Estimates for ideal, clean interfaces

cubic YZn(111) on palmierite-type Ba₃V₂O₈(0001) by ML-estimated r²SCAN+rVV10 (remark: this method failed a lab check: work of separation) → ideal work of separation 0.89 J/m2
Pm-3m CoGa(110) on Fm-3m Pt(111) by ML-estimated r²SCAN+rVV10 → ideal work of separation 3.87 J/m2
PbFCl-type LaSF(001) on orthorhombic SrHfO₃(101) by ML-estimated r²SCAN+rVV10 → ideal work of separation 1.46 J/m2
Im-3m Li(100) on P2/c ScTaO4(010) by ML-estimated r²SCAN+rVV10 (remark: this method failed a lab check: work of separation) → ideal work of separation 1.19 J/m2